Estimates from a network trained on simulations.

ML-r2SCAN+rVV10 run on SmAuBi2 (space group No. 129) finished: bare plasma frequency ω_pl = 4.81 eV
ML-DFT-r2SCAN run on Fe3Ga2Si5 (space group No. 19), (001) surface plane finished: r2SCAN-calculated adsorption energy E_ads for CH3 = 0.19 eV
ML-DFT-r2SCAN run on Ca2IrAs (space group No. 63), neutral As-site vacancy, As-rich limit finished: ΔE_f = 3.51 eV
ML-HSE06 + SOC run on junction between In0.125Al0.8125Ga0.0625As0.1875P0.8125 and In0.125Ga0.875As0.875Sb0.125 (substrate: InP(001)) (remark: this method failed a lab check) finished: conduction band discontinuity ΔE_c (positive if higher in In0.125Ga0.875As0.875Sb0.125) = -0.27 eV
ML-r2SCAN+rVV10 run on Ag3VSe4 (space group No. 111) finished: B_0 = 22.1 GPa
ML-r2SCAN+rVV10 run on NbO(PO4) (space group No. 2) finished: shear modulus G = 52 GPa
ML-DFT-r2SCAN run on KPrMo2O8 (space group No. 82), neutral O-site vacancy, O-rich limit finished: ΔE_f = 5.09 eV
ML-DFT-HSE06 run on Fr2WS4 (space group No. 62), (001) surface plane, from the bulk band edges finished: IP = 5.60 eV
ML-r2SCAN with HSE06 band edges run on film of Cr3Ga on BP(001) (remark: this method failed a lab check) finished: n-type SBH = 1.06 eV
ML-DFT-r2SCAN run on Ba8Y2V39Zn10Fe6 (space group No. 2) finished: enthalpy of formation = 0.07 eV/atom
ML-DFT-r2SCAN run on ordered BaAl0.5Ga3.5 (space group No. 115) finished: estimated E_g = 0.00 eV
an ML model of the study of adsorption in HSE06 (starting from r2SCAN's structures) run on Rb2PbS3 (space group No. 12), (13-3) surface plane finished: E_ads of CO (HSE06) = -0.19 eV
ML-DFT-r2SCAN run on La2MgCu3 (space group No. 164) finished: electron-phonon resistivity at 300 K = 86 μΩ-cm
an ML model of the study of adsorption in HSE06 (starting from r2SCAN's structures) run on La2Cu2O5 (space group No. 62), (100) surface plane finished: H adsorption energy (HSE06) = -1.15 eV
ML-r2SCAN+rVV10 run on As19Ba43Se18Te20 glass (remark: a learned potential made the glass) finished: formation energy = -1.36 eV/atom
ML-r2SCAN, quasi-harmonic to first order run on LuFe3As7 (space group P4/mmm) finished: average linear CTE at 300 K (r2SCAN) = 11.2 ppm/K
ML-r2SCAN+U run on Zn2Ni2Bi4PbO12 (space group No. 4), at a temperature of 300 K finished: lattice contribution to thermal conductivity in the isotopically pure limit = 1.83 W/m·K
ML-r2SCAN with HSE06's shift run on Ge33Sb16Te51 glass (remark: a learned potential made the glass; this method failed a lab check) finished: estimated Tauc gap = 0.44 eV
ML-DFT-r2SCAN run on Y4Mg3Si3Te3S12 (space group No. 14) finished: estimated E_g = 1.85 eV
ML-r2SCAN+rVV10 with HSE06 band edges run on LiNbO3(11−20) covered by Ag(001) finished: n-type SBH = 0.69 eV
ML-r2SCAN+rVV10 with HSE06 band edges run on Sb(0001) on Li2CO3(001) (zabuyelite structure) finished: n-type SBH = 4.08 eV
an ML model of a dielectric-dependent hybrid + SOC run on K0.5Ag0.5NbO3/BiAl0.25Sc0.75O3 on KNbO3(001) (remark: this method failed a lab check) finished: conduction band discontinuity ΔE_c (positive if higher in BiAl0.25Sc0.75O3) = 1.16 eV
ML-DFT-r2SCAN run on Bi3O3(AsO4) (space group R3m), at 300 K finished: lattice contribution to thermal conductivity in the isotopically pure limit = 1.15 W/m·K
ML-r2SCAN+rVV10 run on I4/mcm Mo5Si3(101) on Pnnm OsP2(010) (remark: this method failed a lab check) finished: W_sep = 3.31 J m-2
ML-r2SCAN with HSE06 band edges run on Mg3VH2RuO7 (space group No. 166), O-site vacancy, under the most favorable growth conditions for the defect (remark: further charges may be stable) finished: formation energy ΔE_f with the Fermi level at the center of the bandgap = 2.79 eV
ML-r2SCAN+rVV10 with HSE06 band edges run on I-4 ZnIn2Te4(100) on Fm-3m CaTe(100) finished: valence band discontinuity ΔE_v (positive if higher in ZnIn2Te4) = -0.95 eV
ML-DFT-HSE06 run on Rb2Mo2O7 (space group No. 164) finished: estimated E_g = 5.50 eV
ML-DFT-r2SCAN run on RuIrO5 (space group No. 12), (001) surface plane finished: E_surf = 0.84 J m-2
ML-DFT-r2SCAN run on Mn3Pd2Pt3 (space group No. 65) finished: shear modulus G = 79 GPa
ML-DFT-r2SCAN run on Na8Hf9N18 (space group No. 162) finished: estimated E_g = 0.00 eV
ML-HSE06 on a learned potential's paths run on Ca3ZnO4 (space group P3121), Zn migration by the vacancy mechanism, charge: 2, path: the easiest finished: barrier height for migration = 1.69 eV
ML-r2SCAN with HSE06 band edges run on film of LaSe on SiGe(001) (remark: this method failed a lab check) finished: n-type SBH = 0.78 eV